| Formula | Space group | Case | Functional | Remark | Result |
|---|---|---|---|---|---|
| triclinic Zr$_9$Zn$_3$Ir$_8$Ru$_4$ | P1, triclinic | - | ML-DFT-r2SCAN | - | estimated E$_g$ 0.00 eV |
| orthorhombic ordered SbTe$_{0.5}$S$_{2.5}$ | Pmmn, orthorhombic | (101) slab | ML-r2SCAN+rVV10 | - | IP 5.76 eV |
| α-Ti$_3$AlC$_2$(0001) grown on orthorhombic Bi$_2$SiO$_5$(100) | - | - | ML-r2SCAN+rVV10 | this method failed a lab check | work of separation W$_{sep}$ 4.63 J/m² |
| orthorhombic Ni$_4$Re$_3$Li | Pmmm, orthorhombic | - | ML-r2SCAN, from the Fermi surface | - | direction-averaged plasma frequency 4.58 eV |
| SnKS | Pnma | K vacancy, in the growth that favours it most | ML-r2SCAN with HSE06 band edges | further charges may be stable | defect formation energy with E$_F$ halfway between the VBM and CBM 0.73 eV |
| Y on top of BAs(001) | - | - | ML-DFT-r2SCAN | - | specific interface energy γ$_i$ -2.08 J/m² |
| monoclinic Ca$_4$Cu$_2$O$_7$ | P2$_1$/c, monoclinic | - | ML-r2SCAN+U | - | bulk elastic modulus 114 GPa |
| melt-quenched amorphous Ge-Te (43 at.% Te, balance Ge) | - | - | ML-r2SCAN+rVV10 | a learned potential made the glass | modulus of elasticity 35.5 GPa |
| orthorhombic Li$_2$PaSe$_3$ | Immm, orthorhombic | - | ML-r2SCAN and r2SCAN+rVV10 | - | total (electronic + ionic) dielectric constant 19.9 |
| cubic MnRh$_2$Te$_4$ | Fd$\bar{3}$m, cubic | - | ML-DFT-HSE06 | - | estimated E$_g$ 0.82 eV |
| orthorhombic ZnCoGaO$_4$ | Pnma, orthorhombic | - | ML-r2SCAN+U | - | modulus of elasticity in shear 94 GPa |
| monoclinic Ni$_2$LaSbO$_6$ | P2$_1$/c, monoclinic | - | ML-DFT-r2SCAN | - | total (electronic + ionic) dielectric constant 16.8 |